Compound & Functional & Remark & Threshold voltage shift ΔVth [V] \\
\hline
amorphous SiO2–HfO2 dielectric stack incorporating a layer of Mg–Ta–O with cation fractions of 50% Mg and 50% Ta & ML-DFT (r2SCAN) & a learned potential made the glass; this method failed a lab check; the HfO2 is largely crystalline & -0.162 \\
amorphous SiO2–HfO2 dielectric stack incorporating a layer of Al–In–O with cation fractions of 50% Al and 50% In & ML-DFT (r2SCAN) & a learned potential made the glass; this method failed a lab check; the HfO2 is largely crystalline & -0.015 \\
amorphous SiO2–HfO2 dielectric stack incorporating a layer of Eu–Y–O with cation fractions of 50% Eu and 50% Y & ML-DFT (r2SCAN) & a learned potential made the glass; this method failed a lab check; the HfO2 is largely crystalline & -0.417 \\
amorphous SiO2–HfO2 dielectric stack incorporating a layer of Pm–Zr–O with cation fractions of 50% Pm and 50% Zr & ML-DFT (r2SCAN) & a learned potential made the glass; this method failed a lab check; the HfO2 is largely crystalline & -0.329 \\
amorphous SiO2–HfO2 dielectric stack incorporating a layer of C–Pr–O with cation fractions of 75% C and 25% Pr & ML-DFT (r2SCAN) & a learned potential made the glass; this method failed a lab check; the HfO2 is largely crystalline & -0.618 \\
amorphous SiO2–HfO2 dielectric stack incorporating a layer of Cs–Te–O with cation fractions of 50% Cs and 50% Te & ML-DFT (r2SCAN) & a learned potential made the glass; this method failed a lab check; the HfO2 is largely crystalline & -1.497 \\
amorphous SiO2–HfO2 dielectric stack incorporating a layer of Po–Ta–O with cation fractions of 75% Po and 25% Ta & ML-DFT (r2SCAN) & a learned potential made the glass; this method failed a lab check; the HfO2 is largely crystalline & -0.865 \\
amorphous SiO2–HfO2 dielectric stack incorporating a layer of B–Na–O with cation fractions of 75% B and 25% Na & ML-DFT (r2SCAN) & a learned potential made the glass; this method failed a lab check; the HfO2 is largely crystalline & -0.791 \\
YbO_x-inserted amorphous SiO2/HfO2 & ML-DFT (r2SCAN) & a learned potential made the glass; this method failed a lab check; the HfO2 is largely crystalline & -0.253 \\
amorphous SiO2/HfO2 stack with a layer of tungsten oxide at a cation areal density of 3.6×10¹⁴ cm⁻² & ML-DFT (r2SCAN) & a learned potential made the glass; this method failed a lab check; the HfO2 is largely crystalline & -0.222 \\
amorphous SiO2/HfO2 with an oxide layer of 50% Ga and 50% Mo & ML-DFT (r2SCAN) & a learned potential made the glass; this method failed a lab check; the HfO2 is largely crystalline & -0.018 \\
amorphous SiO2–HfO2 dielectric stack incorporating a layer of Ca–Sc–O with cation fractions of 50% Ca and 50% Sc & ML-DFT (r2SCAN) & a learned potential made the glass; this method failed a lab check; the HfO2 is largely crystalline & -0.524 \\
amorphous SiO2–HfO2 dielectric stack incorporating a layer of Gd–Sn–O with cation fractions of 75% Gd and 25% Sn & ML-DFT (r2SCAN) & a learned potential made the glass; this method failed a lab check; the HfO2 is largely crystalline & -0.359 \\
amorphous SiO2–HfO2 dielectric stack incorporating a layer of V–Ca–O with cation fractions of 75% V and 25% Ca & ML-DFT (r2SCAN) & a learned potential made the glass; this method failed a lab check; the HfO2 is largely crystalline & -0.361 \\
amorphous SiO2–HfO2 dielectric stack incorporating a layer of Pa–Te–O with cation fractions of 75% Pa and 25% Te & ML-DFT (r2SCAN) & a learned potential made the glass; this method failed a lab check; the HfO2 is largely crystalline & -0.392 \\
amorphous SiO2–HfO2 dielectric stack incorporating a layer of Lu–B–O with cation fractions of 75% Lu and 25% B & ML-DFT (r2SCAN) & a learned potential made the glass; this method failed a lab check; the HfO2 is largely crystalline & -0.204 \\